Ti0.6Ga0.4O1.8/4H-SiC insulator-semiconductor interface by ML-r2SCAN with hybrid band edges (remark: a learned potential made the glass; this method failed a lab check) -> conduction band offset (Ti0.6Ga0.4O1.8 relative to 4H-SiC) -0.07 eV
amorphous Si1O0.8N0.8 on monolayer MoSe2 by ML-r2SCAN with hybrid band edges (remark: a learned potential made the glass; this method failed a lab check) -> conduction band offset (Si1O0.8N0.8 relative to MoSe2) 2.07 eV
amorphous Be0.8Si0.2O1.2 on 4H-SiC by ML-r2SCAN with hybrid band edges (remark: a learned potential made the glass; this method failed a lab check) -> conduction band offset (Be0.8Si0.2O1.2 relative to 4H-SiC) 2.21 eV
Ti0.7B0.3O1.85/GaN insulator-semiconductor interface by ML-r2SCAN with hybrid band edges (remark: a learned potential made the glass; this method failed a lab check) -> conduction band offset (Ti0.7B0.3O1.85 relative to GaN) 0.98 eV